At the ML-r²SCAN+rVV10 with HSE06 band edges level, P-3m1 PtS2(0001) deposited on C2/c Ta2O5(100) shows a band offset VBM(PtS2) − VBM(Ta2O5) of 2.83 eV.
According to ML-r²SCAN+rVV10 with HSE06 band edges, P-43m Cu3NbSe4(110) on P63/mmc InGaO3(0001) has a band offset VBM(Cu3NbSe4) − VBM(InGaO3) of 2.66 eV.
According to ML-r²SCAN+rVV10 with HSE06 band edges, Fm-3m CaS(100) deposited on R-3m CdCN2(01-12) has a band offset VBM(CaS) − VBM(CdCN2) of 0.22 eV.
At the ML-r²SCAN+rVV10 with HSE06 band edges level, F-43m ZnTe(110) on F-43m InSb(110) shows a band offset VBM(ZnTe) − VBM(InSb) of -0.66 eV.
At the ML-r²SCAN+rVV10 with HSE06 band edges level, P4_2/nmc HgI2(001) deposited on Pnnm FeSe2(101) shows a band offset VBM(HgI2) − VBM(FeSe2) of -0.85 eV.
According to ML-r²SCAN+rVV10 with HSE06 band edges, P-3m1 ZrS2(0001) deposited on F-43m BP(110) has a band offset VBM(ZrS2) − VBM(BP) of -0.53 eV.
At the ML-r²SCAN+rVV10 with HSE06 band edges level, P2_1 Te2O5(001) deposited on P2_1 HfZrO4(001) [ferroelectric hafnia (100)] shows a band offset VBM(Te2O5) − VBM(HfZrO4) of 0.09 eV.
At the ML-r²SCAN+rVV10 with HSE06 band edges level, Cmcm AgCuS(100) deposited on I-42d CuInS2(101) shows a band offset VBM(AgCuS) − VBM(CuInS2) of 0.38 eV.
At the ML-r²SCAN+rVV10 with HSE06 band edges level, Fd-3m MgAl2O4(110) on P-3m1 Ba3MgNb2O9(10-12) shows a band offset VBM(MgAl2O4) − VBM(Ba3MgNb2O9) of -0.34 eV.
According to ML-r²SCAN+rVV10 with HSE06 band edges, Fm-3m Rb2Se(110) deposited on P6_3mc CdSe(10-10) has a band offset VBM(Rb2Se) − VBM(CdSe) of 0.07 eV.
At the ML-r²SCAN+rVV10 with HSE06 band edges level, Pnnm RuP2(010) deposited on Cmcm BaZnOS(110) shows a band offset VBM(RuP2) − VBM(BaZnOS) of 0.34 eV.
According to ML-r²SCAN+rVV10 with HSE06 band edges, F-43m CdSe(100) deposited on P4_2/mnm SnO2(100) has a band offset VBM(CdSe) − VBM(SnO2) of 2.50 eV.
According to ML-r²SCAN+rVV10 with HSE06 band edges, I-42d ZnCN2(100) on Pmc21 ScAlN2(010) [wurtzite (10-10)] has a band offset VBM(ZnCN2) − VBM(ScAlN2) of -0.80 eV.
According to ML-r²SCAN+rVV10 with HSE06 band edges, R-3c IrF3(10-14) deposited on I-42m Cu2ZnGeSe4(101) has a band offset VBM(IrF3) − VBM(Cu2ZnGeSe4) of -0.31 eV.
At the ML-r²SCAN+rVV10 with HSE06 band edges level, Fm-3m SnF3(111) on P-3m1 CaMg2Sb2(0001) shows a band offset VBM(SnF3) − VBM(CaMg2Sb2) of -3.35 eV.
According to ML-r²SCAN+rVV10 with HSE06 band edges, P6_3/mmc BN(0001) deposited on Fm-3m BaTe(100) has a band offset VBM(BN) − VBM(BaTe) of -2.36 eV.